crystal & symmetry & case & functional & remark & result \\
\hline
Be3Mo on amorphous SiO2 & - & - & ML-r²SCAN & a learned potential made the glass & unrelaxed work of separation 2.18 J/m² \\
CuMg4Rh & P6222, No. 180 & - & ML-r²SCAN & - & bulk modulus 72 GPa \\
Cr2NbMn9 & I-43m & - & ML-r²SCAN & - & energy of formation 0.10 eV/atom \\
Li7BaY2B15O30 & R32 & - & ML-r²SCAN & - & hole mass 5.4 m_e \\
O15P4Ta2 & P21, No. 4 & (1 0 1) surface plane, from the bulk band edges & ML-r²SCAN & - & ionization energy 9.55 eV \\
CaMg2(SO4)3 & P63/m & - & ML-r²SCAN & - & electronic permittivity 2.44 \\
A-type O3Sc2 & - & (0001) surface plane, from the bulk band edges & ML-r²SCAN & - & ionization energy 7.11 eV \\
F2H4N2SrZn & P-1, No. 2 & - & ML-HSE06 & - & predicted band gap 4.95 eV \\
Li6O5Pb & I4mm, No. 107 & - & ML-r²SCAN & - & static permittivity 13.1 \\
amorphous Ge43As23Se34 & - & - & an ML model of a learned potential & - & density 4.70 g/cm³ \\
Ga6HgS10 & Pca21 & (100) surface & ML-r²SCAN+rVV10 & - & surface energy 0.55 J/m2 \\
CsCu3Se5Tm2 & Cmcm, No. 63 & - & ML-r²SCAN & - & energy of formation -1.30 eV/atom \\
FeO4RhZn & P-1, No. 2 & - & ML-HSE06 & - & electronic permittivity 5.45 \\
YSe on InAlAs2(001) & - & - & ML-r²SCAN & - & interface energy -0.10 J/m² \\
Si0.77Sr0.23O1.06N0.48 glass & - & - & ML-r²SCAN+rVV10 & a learned potential made the glass & density 3.10 g/cm³ \\
Be2SiON2 & Pmc21 & - & ML-HSE06 & - & electronic permittivity 3.71 \\
Ca2Pr4Sb9Ta & Immm, No. 71 & - & ML-r²SCAN+rVV10 & - & shear modulus 31.2 GPa \\
P21/c Co2Al9(001) on P-3m1 Ba3MgNb2O9(01-11) & - & - & ML-r²SCAN+rVV10 & this method failed a lab check & work of separation 1.91 J/m² \\
Ge2Li9MgSi2 & Amm2, No. 38 & - & ML-r²SCAN+rVV10 & - & predicted band gap 0.00 eV \\
BiCa3P & Pmmn, No. 59 & P on the Ca site (PCa) & ML-HSE06 & further charges may be stable & transition level above valence band (+1/0) 0.45 eV \\
Ba2O12Pb3Sr4 & P-1, No. 2 & 300 K & ML-r²SCAN & - & isotopically pure lattice thermal conductivity 1.59 W/(m K) \\
Al2S4Zn & Pm, No. 6 & Zn on the S site (ZnS), at the chemical potential limit most favorable to the defect & ML-r²SCAN+rVV10 with HSE06 band edges & further charges may be stable & formation energy with Fermi level in mid gap 2.27 eV \\
ZnAl6GeP8 & P1 & - & ML-r²SCAN & - & energy of formation -0.60 eV/atom \\
FeInO5Sr2 & P-1, No. 2 & - & ML-r²SCAN+U and HSE06 & - & static permittivity 14.7 \\